Values estimated by a neural network for real and hypothetical materials (not first-principles results):

formula, space group, theory, result
Rh₆HfGe₅, #71, ML-r2SCAN meta-GGA, reflectance at a wavelength of 450 nm 48.6 %
RuCoNdO₆, #149, ML-r2SCAN+U, "ε″ (interband, 2 eV) 5.37"
Au₂CaY, #38, ML-r2SCAN meta-GGA, lowest plasmon energy 10.8 eV
Sn₃In₁₀Al₃Ca, #1, ML-r2SCAN meta-GGA, electrical resistivity times electron MFP 17.1 ×10⁻¹⁶ Ω m²
Mn₂WTi₃, #123, ML-r2SCAN meta-GGA, total density of states (TDOS) at E_F 1.08 per eV per atom
PdCuPtMg₃Y₃, #174, ML-r2SCAN meta-GGA, N(E_F) including spin-orbit coupling 0.79 per eV per atom
AgPt₂PdN, #123, ML-r2SCAN meta-GGA, SOC-corrected cohesive energy 4.30 eV atom⁻¹
GaAu₃Pd₁₂, #44, ML-r2SCAN meta-GGA, root mean square (RMS) electron velocity on the Fermi surface 3.19 ×10⁵ m/s